Estimates, from a fitted model

For each compound: ML-estimated microhardness [GPa]; ML-estimated room-temperature thermal conductivity [W/(m K)]
Al<sub>7</sub>Ge<sub>4</sub>MgPd<sub>2</sub>Y<sub>6</sub> | 6.0, 12.7
Fe<sub>0.95</sub>Rh<sub>0.05</sub>B (Pnma) | 15.9, 16.1
CrGe<sub>5</sub> (Cmmm) | 4.72, 9.8
Cl<sub>3</sub>Tl | 0.464, 0.77
Cu<sub>0.51</sub>Pd<sub>1.49</sub> | 1.45, 85
Nb0.87V0.13C | 33.2, 31.6